ML estimates for real and hypothetical materials (not simulated directly).

We ran an ML model of a dielectric-dependent hybrid + spin-orbit coupling on an AgTaO3/LaxY1−xAlO3 (x = 0.5) heterostructure, pseudomorphic on SrTiO3(001) (remark: this method failed a lab check) and found that its band offset CBM(La0.5Y0.5AlO3) − CBM(AgTaO3) is 2.7 eV.
We ran an ML model of a dielectric-dependent hybrid + spin-orbit coupling on an Y0.5Bi0.5Sc0.75Lu0.25O3/SrHfxSn1−xO3 (x = 0.5) heterostructure, pseudomorphic on BiScO3(001) (remark: this method failed a lab check) and found that its band offset CBM(SrHf0.5Sn0.5O3) − CBM(Y0.5Bi0.5Sc0.75Lu0.25O3) is 1.1 eV.
When a β-Al1.25In0.5Ga0.25O3/β-AlxIn1−xGaO3 (x = 0.75) heterostructure, pseudomorphic on β-Al0.5Ga1.5O3(001) is calculated with an ML model of a dielectric-dependent hybrid + spin-orbit coupling (remark: this method failed a lab check), the band offset CBM(β-Al0.75In0.25GaO3) − CBM(β-Al1.25In0.5Ga0.25O3) is 0.0 eV.
We ran an ML model of a dielectric-dependent hybrid + spin-orbit coupling on LaGaO3/K0.5Ag0.5SbO3 on BaTiO3(001) (remark: this method failed a lab check) and found that its band offset CBM(K0.5Ag0.5SbO3) − CBM(LaGaO3) is -3.8 eV.
We ran an ML model of a dielectric-dependent hybrid + spin-orbit coupling on a BaSnxGe1−xO3 (x = 0.5)/LaScO3 heterostructure, pseudomorphic on SrTiO3(001) (remark: this method failed a lab check) and found that its band offset CBM(LaScO3) − CBM(BaSn0.5Ge0.5O3) is 3.9 eV.
We ran an ML model of a dielectric-dependent hybrid + spin-orbit coupling on a β-(InxGa1−x)2O3 (x = 0.125)/β-(AlxIn1−x)2O3 (x = 0.75) heterostructure, pseudomorphic on β-Ga2O3(001) (remark: this method failed a lab check) and found that its band offset CBM(β-Al1.5In0.5O3) − CBM(β-In0.25Ga1.75O3) is 1.0 eV.
We ran an ML model of a dielectric-dependent hybrid + spin-orbit coupling on a NaSbO3/LaScO3 heterostructure, pseudomorphic on Ba0.5Pb0.5Sn0.5Ti0.5O3(001) (remark: this method failed a lab check) and found that its band offset CBM(LaScO3) − CBM(NaSbO3) is 3.9 eV.
When a LaScO3/LaAlxY1−xO3 (x = 0.25) heterostructure, pseudomorphic on SrSnO3(001) is calculated with an ML model of a dielectric-dependent hybrid + spin-orbit coupling (remark: this method failed a lab check), the band offset CBM(LaAl0.25Y0.75O3) − CBM(LaScO3) is 0.5 eV.
When KTaO3/SrHf0.25Ge0.75O3 on NaTa0.5Sb0.5O3(001) is calculated with an ML model of a dielectric-dependent hybrid + spin-orbit coupling (remark: this method failed a lab check), the band offset CBM(SrHf0.25Ge0.75O3) − CBM(KTaO3) is 1.1 eV.
We ran an ML model of a dielectric-dependent hybrid + spin-orbit coupling on a KTaxNb1−xO3 (x = 0.25)/KTaO3 heterostructure, pseudomorphic on BaSnO3(001) (remark: this method failed a lab check) and found that its band offset CBM(KTaO3) − CBM(KTa0.25Nb0.75O3) is 0.5 eV.
We ran an ML model of a dielectric-dependent hybrid + spin-orbit coupling on PbTiO3/Na0.5Ag0.5SbO3 on LSAT(001) (remark: this method failed a lab check) and found that its band offset CBM(Na0.5Ag0.5SbO3) − CBM(PbTiO3) is -1.4 eV.
We ran an ML model of a dielectric-dependent hybrid + spin-orbit coupling on a CaSnxGe1−xO3 (x = 0.5)/SrZrxHf1−xO3 (x = 0.75) heterostructure, pseudomorphic on NaNbO3(001) (remark: this method failed a lab check) and found that its band offset CBM(SrZr0.75Hf0.25O3) − CBM(CaSn0.5Ge0.5O3) is 1.4 eV.
When a β-(AlxIn1−x)2O3 (x = 0.75)/β-(AlxGa1−x)2O3 (x = 0.625) heterostructure, pseudomorphic on β-Al0.75In0.5Ga0.75O3(010) is calculated with an ML model of a dielectric-dependent hybrid + spin-orbit coupling (remark: this method failed a lab check), the band offset CBM(β-Al1.25Ga0.75O3) − CBM(β-Al1.5In0.5O3) is 0.4 eV.
When a LaxY1−xScO3 (x = 0.5)/SrZrxSn1−xO3 (x = 0.5) heterostructure, pseudomorphic on La0.5Bi0.5Al0.25Sc0.75O3(001) is calculated with an ML model of a dielectric-dependent hybrid + spin-orbit coupling (remark: this method failed a lab check), the band offset CBM(SrZr0.5Sn0.5O3) − CBM(La0.5Y0.5ScO3) is -0.1 eV.
When a KTaO3/LaxBi1−xScO3 (x = 0.5) heterostructure, pseudomorphic on K0.5Ag0.5Ta0.25Sb0.75O3(001) is calculated with an ML model of a dielectric-dependent hybrid + spin-orbit coupling (remark: this method failed a lab check), the band offset CBM(La0.5Bi0.5ScO3) − CBM(KTaO3) is 1.1 eV.
When a LaAlxY1−xO3 (x = 0.5)/BaxSr1−xHfO3 (x = 0.5) heterostructure, pseudomorphic on Ca0.5Pb0.5Hf0.25Sn0.75O3(001) is calculated with an ML model of a dielectric-dependent hybrid + spin-orbit coupling (remark: this method failed a lab check), the band offset CBM(Ba0.5Sr0.5HfO3) − CBM(LaAl0.5Y0.5O3) is -1.2 eV.
When a Ca0.5Pb0.5Zr0.5Ge0.5O3/NaSbO3 heterostructure, pseudomorphic on PbTiO3(001) is calculated with an ML model of a dielectric-dependent hybrid + spin-orbit coupling (remark: this method failed a lab check), the band offset CBM(NaSbO3) − CBM(Ca0.5Pb0.5Zr0.5Ge0.5O3) is -3.1 eV.
We ran an ML model of a dielectric-dependent hybrid + spin-orbit coupling on a β-Al0.75In0.5Ga0.75O3/β-Al0.25In0.5Ga1.25O3 heterostructure, pseudomorphic on β-Al0.75In0.25GaO3(001) (remark: this method failed a lab check) and found that its band offset CBM(β-Al0.25In0.5Ga1.25O3) − CBM(β-Al0.75In0.5Ga0.75O3) is -0.2 eV.
When a CaSnxTi1−xO3 (x = 0.75)/CaZrO3 heterostructure, pseudomorphic on YInO3(001) is calculated with an ML model of a dielectric-dependent hybrid + spin-orbit coupling (remark: this method failed a lab check), the band offset CBM(CaZrO3) − CBM(CaSn0.75Ti0.25O3) is 1.1 eV.
When a β-(InxGa1−x)2O3 (x = 0.25)/β-(AlxGa1−x)2O3 (x = 0.625) heterostructure, pseudomorphic on β-Ga2O3(010) is calculated with an ML model of a dielectric-dependent hybrid + spin-orbit coupling (remark: this method failed a lab check), the band offset CBM(β-Al1.25Ga0.75O3) − CBM(β-In0.5Ga1.5O3) is 1.8 eV.
When a β-Ga2O3/β-(AlxGa1−x)2O3 (x = 0.125) heterostructure, pseudomorphic on β-AlIn0.5Ga0.5O3(010) is calculated with an ML model of a dielectric-dependent hybrid + spin-orbit coupling (remark: this method failed a lab check), the band offset CBM(β-Al0.25Ga1.75O3) − CBM(β-Ga2O3) is 0.2 eV.
When a SrZrxSn1−xO3 (x = 0.25)/KxNa1−xTaO3 (x = 0.5) heterostructure, pseudomorphic on Ba0.5Pb0.5TiO3(001) is calculated with an ML model of a dielectric-dependent hybrid + spin-orbit coupling (remark: this method failed a lab check), the band offset CBM(K0.5Na0.5TaO3) − CBM(SrZr0.25Sn0.75O3) is -1.3 eV.
When a β-(InxGa1−x)2O3 (x = 0.125)/β-(AlxIn1−x)2O3 (x = 0.75) heterostructure, pseudomorphic on β-Al1.5Ga0.5O3(001) is calculated with an ML model of a dielectric-dependent hybrid + spin-orbit coupling (remark: this method failed a lab check), the band offset CBM(β-Al1.5In0.5O3) − CBM(β-In0.25Ga1.75O3) is 1.0 eV.
We ran an ML model of a dielectric-dependent hybrid + spin-orbit coupling on a β-AlxIn1−xGaO3 (x = 0.5)/β-(AlxGa1−x)2O3 (x = 0.625) heterostructure, pseudomorphic on β-Al0.5Ga1.5O3(−201) (remark: this method failed a lab check) and found that its band offset CBM(β-Al1.25Ga0.75O3) − CBM(β-Al0.5In0.5GaO3) is 1.0 eV.